1. SrGe4Te8 (R-3m, #166): ML-r2SCAN+rVV10 formation energy -0.26 eV per atom
2. Cs3Ga3Te2Se4 (C2/c, #15): ML-r²SCAN formation energy -1.03 eV per atom
3. MgZr6O12 (R-3, #148): ML-r2SCAN+rVV10 formation energy -3.54 eV per atom
4. Ti2RhAu6 (C2/m, #12): ML-r²SCAN formation energy -0.36 eV per atom